Approximate values from a learned model for real and hypothetical materials (not calculations):

formula & symmetry & theory & C33 [GPa] \\
\hline
Ca$_{38}$In$_{7}$BiP$_{15}$ & P6$_{1}$, no. 169 & ML-r2SCAN+rVV10 & 65 \\
LiTlSi$_{2}$O$_{6}$ & P2$_{1}$/c, no. 14 & ML-r2SCAN+U & 180 \\
CaBi3Ti4O12 & P1 & ML-r2SCAN+U & 181 \\
Lu7MgW4O24 & P1 & ML-r2SCAN+U & 248 \\
RbZnSbO$_{4}$ & P2$_{1}$, no. 4 & ML-r2SCAN & 72 \\
HfMnGe & Pnma, no. 62 & ML-r2SCAN & 250 \\
Mg8Zn2Ag3Ru4 & Amm2 & ML-r2SCAN & 155 \\
MoIr8 & I4/mmm & ML-r2SCAN & 581 \\
Sc$_{2}$Ti$_{4}$Ga$_{3}$Al & P-4m2, no. 115 & ML-r2SCAN & 169 \\
TaPdAs & Pnma, no. 62 & ML-r2SCAN & 275 \\
NbNi$_{4}$Ir$_{5}$ & P4/mmm, no. 123 & ML-r2SCAN & 398 \\
Ba5Mg2Sb5F & Cmcm & ML-r2SCAN+rVV10 & 63 \\
Ga$_{2}$S$_{3}$ & P-1, no. 2 & ML-r2SCAN & 68 \\
Tl$_{2}$Sb$_{4}$S & P-3m1, no. 164 & ML-r2SCAN+rVV10 & 42 \\
Mo3CuB3 & Cmcm & ML-r2SCAN & 541 \\
Fe$_{4}$NbAl$_{5}$ & P4/mmm, no. 123 & ML-r2SCAN & 199 \\